Rough figures, taken from calculations and perturbed at random

When S migration by the interstitial mechanism in HfO2 (P21/c) (monoclinic, charge +2) is calculated with approximate r2SCAN, the activation energy for migration (within the (1 0 0) plane) is 2.49 eV.
We ran approximate HSE06 on one N atom in place of a host O atom adjacent to the O vacancy in alpha-Al2O3 and found that its thermodynamic +1/0 level above the valence band is 4.14 eV.
We ran approximate HSE06 on the Ga_Si-H_i pair in 4H-SiC and found that its binding energy (positive if they attract) (Ga_Si(-1) + H_i(-1) → Ga_Si–H_i(-2)) is -0.2 eV.
We ran approximate HSE06 on a Mn_i interstitial beside boron on the silicon site in silicon (remark: at or just beyond a band edge in HSE06) and found that its distance of the 0/-1 level below the conduction band is -0.89 eV.
We ran approximate r2SCAN on interstitial palladium diffusion in ZrO2 (P21/c) (monoclinic, charge 0) and found that its activation energy for migration (within the (1 0 0) plane) is 2.27 eV.